Estimates, from a fitted model

For each compound: ML-estimated formation enthalpy [eV atom⁻¹]; ML-estimated rigidity [GPa]; ML-estimated bulk modulus [gigapascals]; ML-estimated average atomic volume [Å³]
Rb3LiI3ClO13 -0.98, 12.2, 23.2, 17.47
SrCu2 intermetallic -0.06, 20.3, 48.9, 21.4
P21/m MgWO3F2 -2.81, 41.6, 69, 13.14
BaNd(O2)2 -2.69, 40.0, 87, 15.87
silver boride Ag3B 0.20, 32.6, 110, 14.54
Mn0.03Co0.97BO2.992 -1.98, 109, 189, 8.33
GdCoSe0.2968O2.6712 -2.50, 56, 145, 12.65
barium cobalt silicide BaCo2Si -0.33, 30.8, 65, 20.0
YNb3 intermetallic 0.00, 26.8, 122, 20.6
Na16Ta3BrO18 -2.18, 37.3, 66, 12.86
AlSeCl -1.43, 9.3, 16.0, 26.4
P2RuNi -0.53, 90, 185, 12.92
ZrSeO4 -2.33, 32.5, 64, 14.55
Ce2Te4N2O11 -1.74, 25.3, 48.2, 15.79
Hf2Co -0.35, 33.8, 115, 18.01
BiS0.93Se0.07I -0.40, 12.3, 23.4, 30.1